# Estimates from a network trained on simulations for known or invented materials

Formula & Space group & System & Functional & Remark & Result \\
\hline
Ir & Fm-3m, no. 225 & dilute limit of Hf doping & ML-DFT (r2SCAN) & - & solution energy relative to the elemental solute -2.50 eV \\
SrFeInO$_6$ & P312, no. 149 & neutral vacant O site (VO), in the oxygen-rich limit & ML-DFT (r2SCAN) & - & defect formation enthalpy ΔH$_f$ 0.34 eV \\
FeSbSe & P2$_1$/c, no. 14 & N substituting for Se (NSe), growth conditions giving the lowest defect formation energy & ML-r2SCAN with HSE06 band edges & further charges may be stable & ΔH$_f$ (E$_F$ = E$_{VBM}$ + E$_g$/2) 2.91 eV \\
Ag$_3$IrF$_7$ & Cm, no. 8 & - & ML-DFT (r2SCAN) & - & modulus of rigidity 9.7 GPa \\
glassy InTaMgO$_x$ (In:Ta:Mg = 59:32:9) & - & - & ML-DFT (r2SCAN) & a learned potential made the glass & total dielectric constant (electronic + ionic) 17.5 \\
Ca$_3$LaLu$_4$Te$_{11}$ & R-3m, no. 166 & neutral vacant Te site (VTe), in the tellurium-rich limit & ML-DFT (r2SCAN) & - & defect formation enthalpy ΔH$_f$ 1.02 eV \\
Ba$_2$NiO$_3$ & Fddd, no. 70 & (103) surface plane & ML-DFT (r2SCAN) & - & valence band maximum below the vacuum level 2.87 eV \\
Na2ZnSi2O6 & Fdd2 & - & ML-DFT (r2SCAN) & without LO-TO splitting & top zone-centre optical mode 1057 cm⁻¹ \\
P-3m1 Sb2Te(0001) on P42/nmc ZrO2(001) & - & - & ML-r2SCAN+rVV10 with HSE06 band edges & this method failed a lab check & Schottky barrier height for electrons 1.41 eV \\
TiNb$_4$Ir$_3$ & R-3m, no. 166 & (01-12) surface plane & ML-DFT (PBEsol) & - & work function 4.20 eV \\
junction between AlSb$_{0.5625}$As$_{0.4375}$ and Al$_{0.8125}$In$_{0.1875}$As, strained to AlP$_{0.3125}$Sb$_{0.6875}$ (001) & - & - & ML-HSE06+SOC & this method failed a lab check & band offset VBM(AlAs$_{0.4375}$Sb$_{0.5625}$) − VBM(In$_{0.1875}$Al$_{0.8125}$As) 0.31 eV \\
RbMgF$_3$ & Fd-3m, no. 227 & - & ML-hybrid DFT (HSE06) & - & predicted bandgap 9.45 eV \\
TiPdAu$_6$ & R-3m, no. 166 & - & ML-DFT (r2SCAN) & - & modulus of rigidity 30.0 GPa \\
Ba$_4$Al$_2$HgTe$_2$O$_6$ & F-43m, no. 216 & - & ML-r2SCAN+rVV10 & - & effective mass of holes 1.42 m_0 \\
Cs$_2$Te$_3$ & Cmc2$_1$, no. 36 & H interstitial defect ($\mathrm{H_{i}}$) & ML-hybrid DFT (HSE06) & further charges may be stable & E(0/-1) - E$_{VBM}$ 1.00 eV \\
Pd$_6$Cu$_3$Ga & P2$_1$/m, no. 11 & (100) surface plane & ML-DFT (r2SCAN) & - & γ$_{surf}$ 1.63 J/m^2 \\